{"compound": "trigonal BaBi(NO₄)₂", "space_group": "P3̄", "method": "ML-r2SCAN shifted to the HSE06 gap", "direct absorption edge (α = 1 μm⁻¹) [eV]": 1.40}
{"compound": "monoclinic C₅H₆V₂O₄", "space_group": "C2/c", "method": "ML-r2SCAN+rVV10 shifted to the HSE06 gap", "direct absorption edge (α = 1 μm⁻¹) [eV]": 2.91}
{"compound": "orthorhombic ordered K₀.₅Li₀.₅SrI₁.₅Br₁.₅", "space_group": "Pnma", "method": "ML-r2SCAN shifted to the HSE06 gap", "direct absorption edge (α = 1 μm⁻¹) [eV]": 5.35}
{"compound": "TlAgInF6", "space_group": "C2", "method": "ML-r2SCAN+rVV10 shifted to the HSE06 gap", "direct absorption edge (α = 1 μm⁻¹) [eV]": 2.11}
{"compound": "monoclinic Ca₂AlAsO₆", "space_group": "C2/m", "method": "ML-r2SCAN shifted to the HSE06 gap", "direct absorption edge (α = 1 μm⁻¹) [eV]": 5.40}
{"compound": "CsCe2Cu3Se5", "space_group": "Cmcm", "method": "ML-r2SCAN shifted to the HSE06 gap", "direct absorption edge (α = 1 μm⁻¹) [eV]": 2.26}
{"compound": "hexagonal ordered Sr₀.₅Ca₀.₅GaO₃", "space_group": "P6₃", "method": "ML-r2SCAN+U shifted to the HSE06 gap", "direct absorption edge (α = 1 μm⁻¹) [eV]": 4.93}
{"compound": "Mg2NbBi7TeO18", "space_group": "R-3m", "method": "ML-r2SCAN shifted to the HSE06 gap with spin–orbit coupling", "direct absorption edge (α = 1 μm⁻¹) [eV]": 3.33}
{"compound": "orthorhombic PbGa₂Cl₄", "space_group": "Cmmm", "method": "ML-r2SCAN shifted to the HSE06 gap with spin–orbit coupling", "direct absorption edge (α = 1 μm⁻¹) [eV]": 2.08}
{"compound": "monoclinic Pd₄Be₂(P₂O₇)F₆", "space_group": "P2/c", "method": "ML-r2SCAN+U shifted to the HSE06 gap", "direct absorption edge (α = 1 μm⁻¹) [eV]": 2.78}
{"compound": "monoclinic ordered Cs₀.₅K₁.₅MgGe", "space_group": "Pm", "method": "ML-r2SCAN shifted to the HSE06 gap", "direct absorption edge (α = 1 μm⁻¹) [eV]": 0.85}
{"compound": "trigonal Na₂Hf(PO₄)₂", "space_group": "P3̄", "method": "ML-r2SCAN shifted to the HSE06 gap", "direct absorption edge (α = 1 μm⁻¹) [eV]": 7.21}
{"compound": "rhombohedral KLuS₂ (potassium lutetium sulfide)", "space_group": "R3̄m", "method": "ML-r2SCAN+rVV10 shifted to the HSE06 gap", "direct absorption edge (α = 1 μm⁻¹) [eV]": 4.15}
{"compound": "triclinic B₁₂O₁₃", "space_group": "P1", "method": "ML-r2SCAN+U shifted to the HSE06 gap", "direct absorption edge (α = 1 μm⁻¹) [eV]": 3.79}
{"compound": "triclinic P₁₇H₁₆N₄Cl", "space_group": "P1̄", "method": "ML-r2SCAN+rVV10 shifted to the HSE06 gap", "direct absorption edge (α = 1 μm⁻¹) [eV]": 3.46}
{"compound": "K3LiHf2Se6", "space_group": "C2/m", "method": "ML-r2SCAN shifted to the HSE06 gap", "direct absorption edge (α = 1 μm⁻¹) [eV]": 2.91}
{"compound": "IrAsP", "space_group": "P21/c", "method": "ML-r2SCAN shifted to the HSE06 gap", "direct absorption edge (α = 1 μm⁻¹) [eV]": 1.84}
{"compound": "orthorhombic ordered Sr₀.₅Ca₀.₅HfO₃", "space_group": "Cmcm", "method": "ML-r2SCAN shifted to the HSE06 gap", "direct absorption edge (α = 1 μm⁻¹) [eV]": 5.98}
{"compound": "KOsH2Br8", "space_group": "C2/m", "method": "ML-r2SCAN+rVV10 shifted to the HSE06 gap", "direct absorption edge (α = 1 μm⁻¹) [eV]": 1.51}
{"compound": "CsHgPo", "space_group": "Immm", "method": "ML-r2SCAN+rVV10 shifted to the HSE06 gap", "direct absorption edge (α = 1 μm⁻¹) [eV]": 0.61}
{"compound": "monoclinic KBaSrNpO₆", "space_group": "P2/c", "method": "ML-r2SCAN shifted to the HSE06 gap with spin–orbit coupling", "direct absorption edge (α = 1 μm⁻¹) [eV]": 3.19}
{"compound": "La4Au4O11(OH)", "space_group": "P-1", "method": "ML-r2SCAN shifted to the HSE06 gap", "direct absorption edge (α = 1 μm⁻¹) [eV]": 2.32}
{"compound": "CsNbO3", "space_group": "Fd-3m", "method": "ML-r2SCAN shifted to the HSE06 gap", "direct absorption edge (α = 1 μm⁻¹) [eV]": 4.79}
{"compound": "orthorhombic CuHg₂NiO₄", "space_group": "Pna2₁", "method": "ML-r2SCAN shifted to the HSE06 gap", "direct absorption edge (α = 1 μm⁻¹) [eV]": 2.30}